| formula | symmetry | functional | remark | result |
|---|---|---|---|---|
| Rb5KF6 | C2/m | ML-r2SCAN+SOC | - | conduction spin splitting coefficient α 0.0000 eV Å |
| non-crystalline Al–Si–O–N (28.2 at.% Al, 13.9 at.% Si, 33.6 at.% O and 24.3 at.% N) | - | ML-r2SCAN+rVV10 | a learned potential made the glass | mean bond length 1.798 Å |
| ZrCr2NiAs2 | P-1 | ML-r2SCAN | - | unscreened plasma energy of free electrons 1.68 eV |
| LiGdOS | P4/nmm | ML-r2SCAN | - | distance to the next conduction band of its spin 0.05 eV |
| Sc4C2Pt3 | Pnma | ML-r2SCAN | - | permittivity at 633 nm (ε2) 17.5 |
| V5SiGa2 | I4/mcm | ML-r2SCAN | - | transverse sound speed 4.16 km/s |
| SrLa5MgSn | C2/c | ML-r2SCAN | - | permittivity at 633 nm (ε1) -7.9 |
| Ra4Sr8Co3Pt3Au6 | P21/m | ML-r2SCAN | - | resistivity times mean free path along best axis 39.2 ×10⁻¹⁶ Ω m² |
| Y2Rh2Cu | Immm | ML-r2SCAN | - | interband ε2 (1.5 eV) 20.4 |
| Pd4Au5 | I4/mmm | ML-r2SCAN | - | elastic constant (C33) 197 GPa |
| Zr4InC2S | P-6m2 | ML-r2SCAN | - | lowest plasmon 17.8 eV |
| Co2Se2IH | Pmm2 | ML-r2SCAN+rVV10 | - | largest atomic moment 1.02 μB |
| Rb6BaSe4 | P63mc | ML-HSE06 | - | reflectance below the gap 0.084 |
| Sc6PtGa5 | Cmmm | ML-r2SCAN | - | predicted band gap with spin-orbit coupling 0.00 eV |
| CuSi | F-43m | ML-r2SCAN | - | volume 15.3 Å³ per atom |
| D03 LaMg3 (111) on top of cubic In2O3 (110), coincidence cell 2 | - | ML-r2SCAN+rVV10 | - | shortest distance across 1.97 Å |